Learned estimates of DFT results for possibly hypothetical materials:

With ML-DFT (r2SCAN), we obtain for SrAg₂S₂ (space group P3̄m1) a hole mass of 0.95 m_e.
Calculations on a neutral vacancy on the titanium sublattice (V_Ti) in KMnTiSe₃ (space group P1̄) (Ti-rich) with ML-DFT (r2SCAN) yield a defect formation energy of 2.54 eV.
Calculations on cubic LaH₂(111)/SnSe(010) [Cmcm] with ML-r2SCAN+rVV10 (remark: this method failed a lab check) yield a work of separation of 0.98 J/m².
With ML-r2SCAN with HSE06's shift, we obtain for amorphous Co88B12 oxide (remark: a learned potential made the glass; this method failed a lab check) a predicted Tauc gap of 3.69 eV.